Predictions of a model fitted to DFT for known or invented materials (not first-principles results).

[ML-r2SCAN meta-GGA] Os3Rh gate on a-HfO2 (remark: a learned potential made the glass; this method failed a lab check): EWF = 4.5 eV
[ML-r2SCAN+rVV10] tetragonal Ti5Te4(100)/cubic vanadium nitride (100) (remark: this method failed a lab check): separation work = 0.6 J/m2
[ML-HSE06 hybrid DFT] KAuPuS3 (Cmcm, orthorhombic): predicted E_g = 1.1 eV
[ML-r2SCAN meta-GGA] NaPrZrGeO6 (Fd-3m, cubic): orientation-averaged linear expansion coefficient α(300 K) = 10 ×10⁻⁶ K⁻¹
[ML-DFT (PBEsol)] PCo4S4 (310) surface (I4/m, tetragonal): WF = 5.3 eV
[ML-r2SCAN+rVV10] Ti2TeS3 (Pbcm, orthorhombic): B_0 = 36 GPa
[ML-r2SCAN meta-GGA] RbMgSb (Cmce, orthorhombic), neutral magnesium-site vacancy (VMg), Mg-rich: defect formation enthalpy ΔH_f = 2.4 eV
[ML-r2SCAN meta-GGA] Sr3ZnNb2O9 (strontium zinc niobate) (P-3m1, trigonal), (10-11) surface: IP = 5.6 eV
[ML-r2SCAN meta-GGA] amorphous SbS (atomic ratio Sb:S = 49:51) (remark: a learned potential made the glass): zero-frequency dielectric constant = 24
[ML-r2SCAN meta-GGA] Sc4TaGa2CoAu3 (P21, monoclinic): B_0 = 117 GPa
[ML-r2SCAN meta-GGA] CsGdBeTe3 (Cmcm, orthorhombic): B_0 = 19 GPa
[ML-r2SCAN+rVV10] Si2H6CuClSe (P21/c, monoclinic): electron effective mass m* = 1.1 m₀
[ML-r2SCAN+rVV10] W(110) on CaO(110) (rock salt structure) (remark: this method failed a lab check): ideal work of separation (W_sep) = 1.9 J/m2
[ML-r2SCAN meta-GGA] Cs4NaZr3H2F19 (P21/m, monoclinic): predicted E_g = 6.9 eV
[ML-r2SCAN+rVV10 with HSE06 band edges] C2/m CoGe(100) on P-3m1 Mg3Nb6O11(11-20) (remark: this method failed a lab check): electron Schottky barrier = 0.6 eV
[ML-r2SCAN+rVV10] CsRhAu2Cl6 (P-1): E_f = -0.9 eV per atom